Estimated by a model fitted to DFT

Crystal & Space group & Case & Functional & Result \\
\hline
β-gallium oxide & - & complex of Si on the Ga site and C at an interstitial site & ML-estimated HSE06 & pair binding energy ($\mathrm{Si_{Ga}}^{•}$ + $\mathrm{C_{i}}^{•}$ ⇌ ($\mathrm{Si_{Ga}}$–$\mathrm{C_{i}}$)$^{••}$, > 0 is attractive) -0.4 eV \\
4H-silicon carbide & - & complex of antisite Si on the C sublattice and Li at an interstitial site & ML-estimated HSE06 & pair binding energy ($\mathrm{Si_{C}}^{×}$ + $\mathrm{Li_{i}}$′ ⇌ ($\mathrm{Si_{C}}$–$\mathrm{Li_{i}}$)′, > 0 is attractive) 0.52 eV \\
monoclinic hafnium oxide & P2$_{1}$/c, monoclinic & complex of Be at an interstitial site and Na at an interstitial site & estimated HSE06 & pair binding energy (Fermi level at the host's own trapped hole's level, > 0 is attractive) -0.26 eV \\